# Estimates from a network trained on simulations for real and hypothetical materials (not simulated directly)

[ML-r2SCAN with spin–orbit coupling] Ag₁₇LaS₁₆Ti₂Zr in P1̄: conduction-band spin-splitting coefficient α = 0.0001 eV Å
[ML-r²SCAN] F₆O₉Si₂TeY₄ in Cmcm, temperature: 300 K: phonon thermal conductivity = 3.11 W m⁻¹ K⁻¹
[ML-HSE] Ag₂CaF₁₄MnV₂ in P2/m: estimated minimum direct energy gap = 2.26 eV
[ML-r2SCAN+rVV10] Bi₄Ca₁₂N₃Se in Im3̄m: vl = 4.77 km/s
[ML-r²SCAN] La₇Ni₅Sb₁₅Sc₁₄Zr₇ in Fdd2: electronic density of states at the Fermi level N(EF) = 0.658 per eV per atom
[ML-r2SCAN+rVV10] C₁₃H₁₀CdF₂N₆ in P1̄: atomisation energy per atom = 4.98 eV per atom
[ML-r2SCAN+rVV10 with HSE06 band edges] Cu₂HgSe₂Te₂W in C2, Cu vacancy, growth conditions most conducive to defect formation (remark: further charges may be stable): defect formation energy at the valence band maximum (q = 0) = 0.69 eV
[ML-r²SCAN] Ba₄Ga₃La₂ in C2/m: interband part of Im ε(ω) at a photon energy of 1.25 eV = 26.3